crystal	space group	method	imaginary part of the dielectric constant due to interband transitions at 1.5 eV
Zr₆RuZn	Im3̄m	ML-r2SCAN meta-GGA	36
Mn₁₂V₄Cr₇Si₂₉	R3̄m	ML-r2SCAN meta-GGA	21
SrMgAg₂Sn₂	C2/m	ML-r2SCAN meta-GGA	16
SnSb₂Te₄	C222₁	ML-r²SCAN+rVV10	54
CuZnGa₃	Cmcm	ML-r2SCAN meta-GGA	48
CaMgPt	C2/m	ML-r2SCAN meta-GGA	19
ordered Ba₀.₅Ca₀.₅Pd₅	Pmmm	ML-r2SCAN meta-GGA	26
BaGa2Sn	Pnma	ML-r2SCAN meta-GGA	29
LaSc₄Ag	P6̄2m	ML-r2SCAN meta-GGA	25
La₄MgPS₂	P2/m	ML-r²SCAN+rVV10	10
Sr₂AuGe₂	C2/c	ML-r2SCAN meta-GGA	14
Ir₃Mo₃Si₂	R32	ML-r2SCAN meta-GGA	30
La3RhCo2Sn3	P-4m2	ML-r2SCAN meta-GGA	22
Zr₃Ir₂CuGa₂Al	Amm2	ML-r2SCAN meta-GGA	34
La₃VCrPd₃Se₆	Cm	ML-r2SCAN meta-GGA	7
LaSnBi	P2₁/m	ML-r²SCAN+rVV10	23